| Formula | Space group | Case | Method | Remark | Result |
|---|---|---|---|---|---|
| orthorhombic BiGaO3 | Pmmm | - | ML-r²SCAN | - | static dielectric constant 63.8 |
| a-Si-Al-Mg-O (cation ratio Si:Al:Mg = 48:30:22) | - | - | ML-r2SCAN+rVV10 | a learned potential made the glass | Young's modulus 94 GPa |
| orthorhombic TcClF3 | Cmmm | - | ML-r2SCAN+rVV10 | - | shear modulus 20.1 GPa |
| monoclinic Sr2UNpS6 | P2_1/c | (102) surface | ML-r2SCAN+rVV10 | - | surface energy 0.78 J/m2 |
| a-Zr0.8Sc0.2O1.16N0.5/GaN interface | - | - | ML-r2SCAN with hybrid band edges | a learned potential made the glass; this method failed a lab check | electron barrier 0.70 eV |
| monoclinic NaBiCl4 | P2_1/c | - | ML-r2SCAN+rVV10 | without LO-TO splitting | highest zone-center phonon 270 cm-1 |
| orthorhombic SrY2Se4 | Cmcm | - | ML-r2SCAN+rVV10 | - | electron effective mass 0.53 m_e |
| amorphous Zr78Bi13Nb9 oxide | - | - | ML-r2SCAN+rVV10 | a learned potential made the glass | formation energy -3.33 eV/atom |
| P63/m Nb3Se4(10-10) on Fm-3m Al(111) | - | - | ML-r2SCAN+rVV10 | this method failed a lab check | work of separation 1.21 J/m² |
| monoclinic Ti3Cu4Tc2Ni2 | Pm | - | ML-r²SCAN | - | shear modulus 70 GPa |
| zirconium-nickel-copper metallic glass (82 at.% Zr, 9 at.% Ni and 9 at.% Cu) | - | - | ML-r²SCAN | a learned potential made the glass | formation energy 0.01 eV/atom |
| monolayer BiOCl/Al2Se interface | - | - | ML-r2SCAN+rVV10 | - | unrelaxed work of separation 0.25 J/m² |
| tetragonal NaBO2 | I-42d | - | ML-r2SCAN+rVV10 | - | mean lattice thermal conductivity with one isotope of each element at 300 K by the Boltzmann equation in r2SCAN 12.4 W/(m K) |
| MoNi4 on diamond(110) | - | - | ML-r2SCAN with HSE06 band edges | this method failed a lab check | electron barrier 4.36 eV |
| a-Sr17.9Si15.2Y10.5O41.2N15.2 | - | - | an ML model of a learned potential | - | density 4.12 g/cm³ |
| monoclinic Y4Ta2Pd3C3 | C2/c | - | ML-r²SCAN | - | formation energy -0.67 eV/atom |
| a-Ti-Zn-Y-O (cation ratio Ti:Zn:Y = 53:44:3) | - | - | ML-r2SCAN+rVV10 | a learned potential made the glass | density 4.65 g/cm³ |
| amorphous Ge27Si19S39Te15 | - | - | ML-r2SCAN+D3 | a learned potential made the glass | formation energy -0.27 eV/atom |
| amorphous antimony-tellurium-selenium (30 at.% Sb, 42 at.% Te and 28 at.% Se) | - | - | ML-r2SCAN+rVV10 | a learned potential made the glass | Young's modulus 20.4 GPa |
| amorphous Sr-doped SiO2 (6 cation % Sr) | - | - | ML-r2SCAN+rVV10 | a learned potential made the glass | density 2.38 g/cm³ |
| monoclinic Sr6Au2O | P2_1/c | - | ML-r²SCAN | - | formation energy -0.99 eV/atom |
| interface between YRh and AlN (000-1) | - | - | ML-r²SCAN | - | interface energy 1.67 J/m² |
| cubic ScAl3 (100)/tetragonal PtS (101) interface | - | - | ML-r2SCAN+rVV10 with HSE06 band edges | this method failed a lab check | electron barrier 0.68 eV |
| Ca4AlFe3O12 | P4mm | - | ML-r²SCAN | - | estimated band gap 0.00 eV |